Surrogate-model predictions

Formula	Space group	Case	Theory	Remark	Result
HfSiO4	I41/amd	B on Si's site next to interstitial F	surrogate hybrid DFT (HSE06)	shallow levels aren't counted	transition level above valence band (0/-1) 2.15 eV
tetragonal O4SiZr	No. 141	complex formed by a beryllium dopant on a silicon site and a niobium dopant on a silicon site	estimated hybrid DFT (HSE06)	shallow levels aren't counted	transition level above valence band (-1/-2) 5.3 eV
cubic AsGa	-	complex formed by an aluminum dopant on a gallium site and a copper dopant on a gallium site	ML-hybrid DFT (HSE06)	-	binding energy (positive if they attract) (Al_Ga(0) + Cu_Ga(-2) → Al_Ga–Cu_Ga(-2)) 0 eV
zinc-blende GaP	-	interstitial zirconium (Zr_i) diffusion, net charge +4	ML-predicted DFT (r2SCAN)	-	migration barrier 2.3 eV
h-BN	No. 194	complex formed by a lithium dopant on a boron site and oxygen in an interstitial position	ML-estimated hybrid DFT (HSE06)	-	binding energy (positive if they attract) (Fermi level at the valence band's top) 2.75 eV
wurtzite GaN	-	complex formed by a germanium dopant on a gallium site and a manganese dopant on a gallium site	surrogate hybrid DFT (HSE06)	-	binding energy (positive if they attract) (Ge_Ga(+1) + Mn_Ga(0) → Ge_Ga–Mn_Ga(+1)) 0.09 eV
corundum (Al2O3)	-	complex formed by a manganese dopant on an aluminum site and a titanium dopant on an aluminum site	estimated hybrid DFT (HSE06)	shallow levels aren't counted	transition level above valence band (+1/0) 2.87 eV
C	Fd-3m	Ge on C's site next to Te on C's site	ML-estimated hybrid DFT (HSE06)	-	binding energy (positive if they attract) (Ge_C(0) + Te_C(+1) → Ge_C–Te_C(+1)) -1.34 eV
3C-CSi	-	interstitial zirconium (Zr_i) diffusion, net charge 0	ML-predicted DFT (r2SCAN)	-	migration barrier 1.89 eV
2H-WS2	P63/mmc	Zr on W's site next to Zr on W's site	ML-estimated hybrid DFT (HSE06)	shallow levels aren't counted	transition level above valence band (-2/-3) 1.31 eV
ferroelectric orthorhombic HfO2	-	complex formed by a tin dopant on a hafnium site and an oxygen self-interstitial	ML-estimated hybrid DFT (HSE06)	-	binding energy (positive if they attract) (Sn_Hf(-2) + O_i(-2) → Sn_Hf–O_i(-4)) 0.24 eV
wurtzite ZnO	P63mc	Ca on Zn's site next to Na on Zn's site	surrogate hybrid DFT (HSE06)	shallow levels aren't counted	transition level above valence band (0/-1) 0.15 eV